Estimates, from a fitted model

For each compound: ML-estimated band-gap energy [eV]; ML-estimated enthalpy of formation ΔH_f [eV/atom]; ML-estimated bulk modulus [GPa]
InCo0.01As0.99: 0.45 -0.28 58
MgLa1.75Tm0.25MnO6: 2.3 -3.2 150
FeSn0.04Si3.96P4: 1.2 -0.35 110
Hg2P2N2O: 2.5 -0.56 56
Y2Co5TeAs2O8: 1.6 -1.8 110
RbTa(CuS2)2: 2.7 -1.0 26
AgScSe2: 1.3 -1.2 61
KMo2BiS8W: 1.1 -0.8 42